Surrogate-model predictions

{"formula": "bcc K (110) grown on cubic YIr₂ (111)", "xc": "ML-r2SCAN+rVV10", "work of separation [J/m²]": 1.17}
{"formula": "trigonal TiSe₂ (0001) grown on tetragonal XeF₂ (101)", "xc": "ML-r2SCAN+rVV10", "remark": "this method failed a lab check: work of separation", "work of separation [J/m²]": 0.16}
{"formula": "cubic ZrIr₃ (111) grown on tetragonal MnPd (001)", "xc": "ML-r2SCAN+rVV10", "work of separation [J/m²]": 4.31}
{"formula": "half-Heusler YPtSb (100) grown on rhombohedral LiRhO₂ (101̄4)", "xc": "ML-r2SCAN+rVV10", "work of separation [J/m²]": 1.85}
{"formula": "tetragonal TiAl₃ (001) grown on rock-salt InTe (100)", "xc": "ML-r2SCAN+rVV10", "work of separation [J/m²]": 1.74}
{"formula": "HfSi (111)–Rh (111) interface", "xc": "ML-r2SCAN+rVV10", "remark": "this method has passed no lab check, and failed one on pairs that react", "work of separation [J/m²]": 4.71}
{"formula": "cubic SrMg (110) grown on fcc Co (100)", "xc": "ML-r2SCAN+rVV10", "work of separation [J/m²]": 2.32}
{"formula": "P42/mnm SnO2(110) on I-42d AgGaTe2(101)", "xc": "ML-r2SCAN+rVV10", "work of separation [J/m²]": 0.99}
{"formula": "hexagonal MgB₂ (101̄1) grown on cubic CdSe (100)", "xc": "ML-r2SCAN+rVV10", "remark": "this method failed a lab check: work of separation", "work of separation [J/m²]": 1.13}
{"formula": "trigonal Ta₂C (0001) grown on cubic ZrRu (100)", "xc": "ML-r2SCAN+rVV10", "work of separation [J/m²]": 5.48}
{"formula": "kesterite Cu₂ZnSnS₄ (100) grown on cubic GaP (100)", "xc": "ML-r2SCAN+rVV10", "work of separation [J/m²]": 2.28}
{"formula": "β′-NbRu (110) grown on orthorhombic Cr₃C₂ (001)", "xc": "ML-r2SCAN+rVV10", "work of separation [J/m²]": 5.32}